Machine-learning estimates for real and hypothetical materials (not simulated directly):

ML-HSE run on Fr2Sr9TcPb3Cl30 (P2_1, no. 4) finished: predicted E_gap = 2.98 eV
ML-HSE run on Al5Ga9SiHgAs16 (Cc) finished: predicted E_gap = 1.53 eV